Estimated by a model fitted to DFT

Pt3Si(10-1) (C2/m) on top of CuS2(110) (Pa-3) by estimated r2SCAN+rVV10 → ideal work of separation (W_sep) 1.67 J m-2